Machine-learning estimates, not calculations

## NbSe₂(0001)/CaCl₂(010)
estimated r2SCAN+rVV10 results
remark: this method failed a lab check: work of separation
work of separation per unit area: 0.2 J/m^2

## Co₂FeAl(100)/hexagonal Co(101̄0)
estimated r2SCAN+rVV10 results
work of separation per unit area: 4.4 J/m^2

## Pb(111)/CaSnO₃(001)
estimated r2SCAN+rVV10 results
remark: this method failed a lab check: a work of adhesion's change between two substrates
interface separation energy: 0.8 J/m^2

## Zn(0001)/Sb₂Se₃(100)
estimated r2SCAN+rVV10 results
remark: this method failed a lab check: work of separation
work of separation per unit area: 0.4 J/m^2

## Si₂N₂O(110)/Sr₂Ge(100)
estimated r2SCAN+rVV10 results
work of separation per unit area: 2.5 J/m^2

## V₃B₄(110)/KBrO₃(112̄0)
estimated r2SCAN+rVV10 results
remark: this method failed a lab check: work of separation
work of separation per unit area: 3.5 J/m^2

## Nb₃Ge(110)/Zn₃Mo₂O₉(001)
estimated r2SCAN+rVV10 results
remark: this method failed a lab check: work of separation
work of separation per unit area: 2.4 J/m^2

## LaCuO₂(112̄0)/RbSmO₂(0001)
estimated r2SCAN+rVV10 results
work of separation per unit area: 0.3 J/m^2

## TiN(100)/MgGeP₂(001)
estimated r2SCAN+rVV10 results
remark: this method failed a lab check: work of separation
work of separation per unit area: 1.1 J/m^2

## Ta₂Ni(110)/ZnGa₂O₄(100)
estimated r2SCAN+rVV10 results
remark: this method failed a lab check: work of separation
work of separation per unit area: 4.1 J/m^2

## I4/mcm Nb5Si3(100) on Pm-3m SmRh(100)
estimated r2SCAN+rVV10 results
work of separation per unit area: 4.4 J/m^2

## PtSi(100)/hexagonal CdSe(101̄0)
estimated r2SCAN+rVV10 results
remark: this method failed a lab check: work of separation
work of separation per unit area: 1 J/m^2

## CoAl₂O₄(100)/Sr₂Nb₂O₇(010)
estimated r2SCAN+rVV10 results
work of separation per unit area: 1 J/m^2

## BiOCl(001)/AlGaAs₂(100) [zincblende (110)]
estimated r2SCAN+rVV10 results
work of separation per unit area: 0.4 J/m^2

## GaP(111)B/CaMg₂As₂(0001)
estimated r2SCAN+rVV10 results
work of separation per unit area: 1.4 J/m^2

## La₂BiO₂(101)/Ta(110)
estimated r2SCAN+rVV10 results
work of separation per unit area: 2.4 J/m^2